Rough figures, taken from calculations and perturbed at random

Task: estimate the approximate HSE06 result for the ($\mathrm{v_{Ga}}$–$\mathrm{P_{N}}$) defect complex in GaN (remark: P_N–v_Ga can rearrange into a lower defect).
Answer: pair binding energy for ($\mathrm{P_{N}}$-$\mathrm{v_{Ga}}$)′′′ from $\mathrm{P_{N}}^{×}$ + $\mathrm{v_{Ga}}$′′′ (energy cost of separating the pair) 1.11 eV

Task: estimate the approximate HSE06 result for the ($\mathrm{Ti_{Mo}}$–$\mathrm{C_{S}}$) defect complex in 2H-MoS$_2$ (P6$_3$/mmc).
Answer: ε(0/−1) − E$_v$ 0.27 eV

Q: What does approximate HSE06 give for the ($\mathrm{v_{O}}$–$\mathrm{v_{O}}$) defect complex in cubic O$_3$Sc$_2$?
A: The ε(+2/+1) − E$_v$ is 4.14 eV.

Q: What does approximate HSE06 give for the ($\mathrm{H_{i}}$–$\mathrm{v_{P}}$) defect complex in GaP (remark: v_P–H_i can rearrange into a lower defect; v_P can rearrange into a lower defect)?
A: The pair binding energy for neutral pair from neutral constituents (energy cost of separating the pair) is 2.64 eV.

Q: What does approximate HSE06 give for the ($\mathrm{Se_{Si}}$–$\mathrm{In_{Si}}$) defect complex in Si?
A: The E$_c$ − ε(+1/0) is 0.01 eV.

Task: estimate the approximate HSE06 result for the ($\mathrm{v_{O}}$–$\mathrm{Al_{Zr}}$) defect complex in ordered Hf$_{0.5}$Zr$_{0.5}$O$_2$ (Pc) (alloy with ordered site occupancy).
Answer: ε(0/−1) − E$_v$ 4.27 eV

Q: What does approximate HSE06 give for the ($\mathrm{v_{W}}$–$\mathrm{Ta_{W}}$) defect complex in tungstenite (S$_2$W) (P6$_3$/mmc)?
A: The pair binding energy for ($\mathrm{Ta_{W}}$-$\mathrm{v_{W}}$)′′ from $\mathrm{Ta_{W}}$′ + $\mathrm{v_{W}}$′ (energy cost of separating the pair) is 0.1 eV.

Task: estimate the approximate HSE06 result for B on Ge's site next to In on Ge's site in diamond-cubic Ge (Fd-3m).
Answer: pair binding energy for p-type limit, E$_F$ = E$_v$ (energy cost of separating the pair) -0.15 eV

Task: estimate the approximate HSE06 result for the ($\mathrm{v_{Se}}$–$\mathrm{Li_{Zn}}$) defect complex in SeZn.
Answer: pair binding energy for ($\mathrm{Li_{Zn}}$-$\mathrm{v_{Se}}$)′ from $\mathrm{Li_{Zn}}$′ + $\mathrm{v_{Se}}^{×}$ (energy cost of separating the pair) 0.23 eV

Q: What does approximate HSE06 give for the ($\mathrm{v_{O}}$–$\mathrm{Hf_{Al}}$) defect complex in sapphire (Al$_2$O$_3$)?
A: The ε(0/−1) − E$_v$ is 6.58 eV.

Q: What does approximate HSE06 give for the ($\mathrm{N_{O}}$–$\mathrm{La_{Zr}}$) defect complex in zircon-type O$_4$SiZr?
A: The ε(0/−1) − E$_v$ is 1.74 eV.

Q: What does approximate HSE06 give for the ($\mathrm{S_{O}}$–$\mathrm{S_{O}}$) defect complex in monoclinic HfO$_2$ (P2$_1$/c) (remark: a level of S_O–S_O may be missing)?
A: The E$_c$ − ε(+4/+2) is 4.12 eV.

Task: estimate the approximate HSE06 result for the ($\mathrm{C_{i}}$–$\mathrm{Sc_{Si}}$) defect complex in 4H-CSi (remark: Sc_Si–C_i(+3) can rearrange into a lower defect; Sc_Si–C_i(+3) may not be converged).
Answer: pair binding energy for ($\mathrm{Sc_{Si}}$-$\mathrm{C_{i}}$)$^{•••}$ from $\mathrm{Sc_{Si}}^{×}$ + $\mathrm{C_{i}}^{••}$ + h⁺ (energy cost of separating the pair) 1.73 eV

Q: What does approximate HSE06 give for the ($\mathrm{H_{i}}$–$\mathrm{Hf_{Zr}}$) defect complex in monoclinic O$_2$Zr (P2$_1$/c)?
A: The pair binding energy for ($\mathrm{Hf_{Zr}}$-$\mathrm{H_{i}}$)$^{•}$ from $\mathrm{Hf_{Zr}}^{×}$ + $\mathrm{H_{i}}^{•}$ (energy cost of separating the pair) is 0.46 eV.

Q: What does approximate HSE06 give for $\mathrm{v_{Al}}$ in rhombohedral AlLaO$_3$ (remark: the host may rearrange around v_Al(+1))?
A: The ε(+1/0) − E$_v$ is 0.95 eV.

Task: estimate the approximate HSE06 result for Mg on Si's site next to interstitial Li in α-quartz SiO2 (P3221).
Answer: pair binding energy for ($\mathrm{Mg_{Si}}$-$\mathrm{Li_{i}}$)$^{×}$ from $\mathrm{Mg_{Si}}$′ + $\mathrm{Li_{i}}^{•}$ (energy cost of separating the pair) 1.68 eV

Task: estimate the approximate r2SCAN result for interstitial Pd diffusion in OZn (q=+1, unpaired electrons: 1).
Answer: migration energy in the (0 0 1) plane 0.66 eV

Q: What does approximate HSE06 give for the ($\mathrm{Zr_{Al}}$–$\mathrm{Ti_{Al}}$) defect complex in AlN?
A: The pair binding energy for neutral pair from neutral constituents (energy cost of separating the pair) is 0.89 eV.

Q: What does approximate HSE06 give for La on Sr's site next to a vacancy of Ti in tetragonal SrTiO3 (I4/mcm) (remark: sensitive to the host's soft mode; the perfect host can distort, which the reference lacks; La_Sr–v_Ti can rearrange into a lower defect; v_Ti can rearrange into a lower defect)?
A: The pair binding energy for n-type limit, E$_F$ = E$_c$ (energy cost of separating the pair) is -0.17 eV.

Q: What does approximate r2SCAN give for interstitial Ta diffusion in β-Ga$_2$O$_3$ (C2/m) (q=+5) (remark: In r2SCAN a form with the displaced host atom further from the guest, or the host further rearranged, lies up to 0.3 eV below the lowest compact form; The r2SCAN search in 240 sites also met a path whose top is at only about 1.6 eV)?
A: The E$_m$ along [0 1 0] is 2.08 eV.

Task: estimate the approximate HSE06 result for the ($\mathrm{H_{i}}$–$\mathrm{F_{O}}$) defect complex in zircon-type HfO$_4$Si.
Answer: pair binding energy for neutral pair from neutral constituents (energy cost of separating the pair) 4.55 eV

Task: estimate the approximate r2SCAN result for the Ni–vacancy pair moving on the Ti sublattice in NTi.
Answer: migration barrier in all three dimensions 2.65 eV

Q: What does approximate HSE06 give for Sb migration by the interstitial mechanism in AlAs (F-43m) (zinc-blende, charge -1) (remark: In r2SCAN a form with the displaced host atom further from the guest, or the host further rearranged, lies up to 0.6 eV below the lowest compact form)?
A: The migration barrier in all three dimensions is 0.61 eV.

Q: What does approximate r2SCAN give for Cr migration by the vacancy mechanism in Al (Fm-3m) (fcc, on Al's site, paired with a vacancy of Al) (remark: The lowest form has the vacancy as far from the guest as the definition allows, so they may repel, and be kept together only by the definition)?
A: The migration barrier in all three dimensions is 1.35 eV.